Machine-learning estimates, not calculations

α-quartz SiO2, Mg_Si-Be_i pair by estimated HSE06 → binding energy for all-neutral constituents 8.78 eV
monoclinic HfO2, substitutional Li on the Hf site and Ca substituting for Hf side by side by ML-HSE06 → pair binding energy for a Fermi level at mid-gap -1.05 eV
rock-salt MgO, one P atom in place of a host O atom as a nearest neighbour of a vacancy left by a missing O atom by surrogate HSE06 → pair binding energy at total charge +1 1.49 eV